Calculated results with some random noise added

Task: estimate the approximate HSE06 result for a single O vacancy immediately neighbouring the Li-on-Ga substitution in β-Ga2O3 (space group C2/m).
Answer: transition level below conduction band (+2/+1) 3.66 eV

Q: What does approximate HSE06 give for a nearest-neighbor pair of a missing O atom and an Y atom occupying a Hf site in polar orthorhombic HfO2?
A: The transition level below conduction band (+2/+1) is 5.98 eV.